Machine-learning estimates, not calculations

## monoclinic HfO2 (space group P21/c), Cu on Hf's site next to interstitial Na
ML-HSE06 results
association energy for Fermi level at the host's own trapped hole's level (energy released on pairing): 0.46 eV

## 3C-SiC (space group F-43m), pair made of carbon-site antimony and carbon-site boron (SbC–BC)
ML-predicted HSE06 results
remark: shallow levels aren't counted
(+/2+) CTL above the VBM: 0.16 eV